Surrogate-model predictions

With surrogate HSE06, we obtain for a complex of Na at a Ga site and a N_i interstitial in wurtzite GaN (space group P63mc) an association energy for Na_Ga(0) + N_i(+2) → Na_Ga–N_i(+2) of 2.95 eV.